Estimates, from a fitted model

For each compound: ML-estimated thermal conductivity [W m⁻¹ K⁻¹]; ML-estimated shear modulus G [GPa]; ML-estimated melting temperature [K]; ML-estimated hardness [GPa]; ML-estimated incompressibility [GPa]
RbMgBi = 2.57 14.0 1053 1.29 22.8
Gd3Al3Bi2Se12 = 0.59 22.9 1303 2.19 45.3
GeSiAs4Fe2 = 5.6 49.8 1117 6.6 88
Al5La3O12 = 6.8 79 2071 13.2 154
Li5CsSe3 = 1.92 18.2 1215 1.53 26.5
Ba15Ga44Ni52 = 14.9 33.7 1226 5.2 82
YbZn2Si2Pd9Pt2 = 22.6 56 1515 5.7 175
PdSe1.2Te0.8 = 13.8 21.0 955 2.04 68
Rb4GeBi2S7 = 0.468 11.4 996 1.16 21.1
LiY0.46Lu0.54F4 = 4.16 36.5 1142 2.62 85
Cd8SiSn3 = 16.6 20.3 605 1.88 49.8
RbTmSb (F-43m) = 3.07 16.3 1455 1.65 31.6
Nd0.02Ca4.98P3FO12 = 2.04 43.9 1933 4.90 96
HgBa2Se3 = 0.60 19.3 1365 1.33 38.9
Nb7S8 (C2/c) = 9.8 75 1942 7.0 150
OsRb2NCl5 = 0.66 7.3 656 1.04 14.4